glassy Si0.57B0.22Al0.21O1.78 by ML-r2SCAN with HSE06's shift (remark: a learned potential made the glass; this method failed a lab check) -> estimated band gap energy by the Tauc method 7.20 eV
glassy Sc0.31Ti0.28Al0.26Ta0.15O1.79 by ML-r2SCAN with HSE06's shift (remark: a learned potential made the glass; this method failed a lab check) -> estimated band gap energy by the Tauc method 4.41 eV
glassy magnesium calcium oxynitride (Mg0.89Ca0.11O0.069N0.621) by ML-r2SCAN with HSE06's shift (remark: a learned potential made the glass; this method failed a lab check) -> estimated band gap energy by the Tauc method 2.45 eV
glassy Ti0.51Hf0.28Si0.21Ox by ML-r2SCAN with HSE06's shift (remark: a learned potential made the glass; this method failed a lab check) -> estimated band gap energy by the Tauc method 4.27 eV
glassy W0.88Zr0.12O2.88 by ML-r2SCAN with HSE06's shift (remark: a learned potential made the glass; this method failed a lab check) -> estimated band gap energy by the Tauc method 4.01 eV
glassy Te0.49Se0.21Ge0.2As0.1 by ML-r2SCAN with HSE06's shift (remark: a learned potential made the glass; this method failed a lab check) -> estimated band gap energy by the Tauc method 0.83 eV
glassy Te0.46Se0.21Ge0.18As0.15 by ML-r2SCAN with HSE06's shift (remark: a learned potential made the glass; this method failed a lab check) -> estimated band gap energy by the Tauc method 0.85 eV
glassy hafnium zirconium zinc lanthanum oxynitride (Hf0.31Zr0.3Zn0.24La0.15O1.064N0.414) by ML-r2SCAN with HSE06's shift (remark: a learned potential made the glass; this method failed a lab check) -> estimated band gap energy by the Tauc method 3.47 eV
amorphous Fe93Zr7 oxide by ML-r2SCAN with HSE06's shift (remark: a learned potential made the glass; this method failed a lab check) -> estimated band gap energy by the Tauc method 3.85 eV
glassy Se0.54Zn0.46 by ML-r2SCAN with HSE06's shift (remark: a learned potential made the glass; this method failed a lab check) -> estimated band gap energy by the Tauc method 2.02 eV
glassy Si0.39P0.26Al0.18B0.17O1.96 by ML-r2SCAN with HSE06's shift (remark: a learned potential made the glass; this method failed a lab check) -> estimated band gap energy by the Tauc method 7.54 eV
amorphous Sb23As7Se51S19 by ML-r2SCAN with HSE06's shift (remark: a learned potential made the glass; this method failed a lab check) -> estimated band gap energy by the Tauc method 1.37 eV